Rough figures, taken from calculations and perturbed at random

Within approximate HSE06, a nearest-neighbor pair of a Zr atom occupying a Hf site and Ta replacing a Hf atom in monoclinic HfO2 is found to have a +1/0 thermodynamic level (from VBM) of 4.38 eV.